Estimates, from a fitted model

Table. ML-estimated band-gap energy [eV].
Ba0.67Pb0.33S, 2.1
HgBrO, 2.4
YbCuO2, 3.3
Co6Se6O24H12, 3.7
TaCu3As4, 1.4
Mg3SbBi, 0.16
BaTaN0.96P0.04O2, 1.8
Ag8Ge3S10, 1.9
K3LiIrO4, 1.1
Al0.23In0.02Ga0.72B0.03N, 3.8
Ho0.03Gd0.97Bi2BrO4 [P4/mmm, no. 123], 2.3
Rb0.6K0.4RhC2, 2.1
Li3Ba0.6Ca0.4MnN3, 1.2
Ba4F2Ge3O9, 5.1
La0.39Bi1.61S3, 0.9
Cs2ZrPbBr4Cl4, 3.4